Surrogate-model predictions

Crystal	Functional	Work of separation per unit area [J m⁻²]
SrCaGe(001) (Pnma)/NaInSe2(01-12) (R-3m) stack	surrogate r2SCAN+rVV10	1.02